CaSi2 on AlN(0001)
functional: ML-r2SCAN meta-GGA
interfacial energy σ: 1.4 J/m2

KAm2NbO6 (C2/m)
functional: ML-HSE06 hybrid DFT
high-frequency dielectric constant: 4.0

stannite Cu2CdSnTe4(101)/orthorhombic AlInN2(010) [wurtzite (10-10)] junction
functional: ML-r2SCAN+rVV10 with HSE06 band edges
valence band offset (Cu2CdSnTe4 relative to AlInN2): 1.4 eV

Pt3Sn on top of a-ZrO2
functional: ML-r2SCAN meta-GGA
remark: a learned potential made the glass; this method failed a lab check
EWF: 4.8 eV

Nd2Ir2O7 (P21), (010) surface
functional: ML-r2SCAN meta-GGA
E_ads of OH (r2SCAN): -0.3 eV

TlCl (Pnma, No. 62), (001) face
functional: ML-r2SCAN+rVV10
E_surf: 0.3 J/m2

NiNb3F18 (R-3, No. 148)
functional: ML-r2SCAN and r2SCAN+rVV10
static ε_r: 7

Pb(100)/monolayer arsenene
functional: ML-r2SCAN+rVV10 with HSE06 band edges
remark: this method failed a lab check
n-type barrier height: 0.6 eV